These calculated values have been blurred a little, so none is exact

| crystal | space group | case | method | remark | result |
|---|---|---|---|---|---|
| monoclinic HfO2 | - | defect pair of Hf-site Mg and Hf-site Sr | approximate DFT-HSE06 | the host may rearrange around Mg_Hf–Sr_Hf(-2); Mg_Hf–Sr_Hf(-4) may not be converged | transition level ε(-2/-4) measured from the VBM 1.77 eV |
| Si | - | defect pair of a substitutional Ga atom and a substitutional Te atom | approximate DFT-HSE06 | - | pair binding energy (neutral pair from neutral constituents, positive = bound) 2.07 eV |
| alpha-quartz SiO2 | P3221 | vacancy of Si next to interstitial H | approximate DFT-HSE06 | - | pair binding energy (neutral pair from neutral constituents, positive = bound) 5.25 eV |
| corundum (Al2O3) | - | defect pair of Al-site C and Al-site Zr | approximate DFT-HSE06 | C_Al–Zr_Al(-2) has rearranged away from the named sites; the host may rearrange around C_Al–Zr_Al(-2); C_Al–Zr_Al(-3) has rearranged away from the named sites; the host may rearrange around C_Al–Zr_Al(-3) | transition level ε(-2/-3) measured from the VBM 5.2 eV |
| wurtzite AlN | P63mc | As on N's site | approximate DFT-HSE06 | As_N can rearrange into a lower defect | transition level ε(+3/+2) measured from the VBM 0.81 eV |
| molybdenite (MoS2) | P63/mmc | defect pair of S-site Cl and S-site N | approximate DFT-HSE06 | - | pair binding energy (Fermi energy at mid-gap, positive = bound) 0.37 eV |
| SnO | P4/nmm | Sb migration by the interstitial mechanism, tetragonal, charge +1 | approximate DFT-r2SCAN | - | migration barrier in the (0 0 1) plane 0.77 eV |
| ordered Hf0.5Zr0.5O2 | Pc | defect pair of O-site C and Hf-site W, modeled as an ordered alloy | approximate DFT-HSE06 | - | pair binding energy (neutral pair from neutral constituents, positive = bound) 3.68 eV |
| 4H-SiC | P63mc | defect pair of Si-site As and a Si vacancy defect | approximate DFT-HSE06 | As_Si–v_Si(0) can rearrange into a lower defect; As_Si–v_Si can rearrange into a lower defect; v_Si can rearrange into a lower defect | pair binding energy (Fermi energy at mid-gap, positive = bound) 0.32 eV |
| zircon-type ZrSiO4 | - | defect pair of Si-site Al and interstitial H | approximate DFT-HSE06 | - | transition level ε(0/-2) measured from the VBM 5.46 eV |
| bixbyite Y2O3 | Ia-3 | Ta_i migration, charge state +2, unpaired electrons: 3 | approximate DFT-HSE06 | If the spin changes on the way, to 1 unpaired electrons, the barrier in r2SCAN could be as low as 2.12 eV; If the spin changes on the way, to 1 unpaired electrons, the barrier in HSE06 could be as low as 2.26 eV | migration barrier for 3D diffusion 2.73 eV |
| GaAs | - | defect pair of Ga-site Cu and interstitial H | approximate DFT-HSE06 | - | pair binding energy (Fermi energy at mid-gap, positive = bound) 1.6 eV |
| WS2 | P63/mmc | N migration by the interstitial mechanism, bulk 2H, charge -1 | approximate DFT-r2SCAN | - | migration barrier in the (0 0 1) plane 2.81 eV |
| monoclinic Ga2O3 | - | defect pair of Ga-site Ge and O-site N | approximate DFT-HSE06 | - | pair binding energy (neutral pair from neutral constituents, positive = bound) 2.71 eV |
| zinc-blende BN | F-43m | Cr_i migration, charge state +2, unpaired electrons: 2 | approximate DFT-r2SCAN | - | migration barrier for 3D diffusion 2.4 eV |
| CdTe | - | O_i migration, charge state -2 | approximate DFT-r2SCAN | The lowest form's or the saddle's largest moves, in the smaller cell and then in HSE06, add up to over 0.8 Å, so HSE06's value is less sure | migration barrier for 3D diffusion 1.71 eV |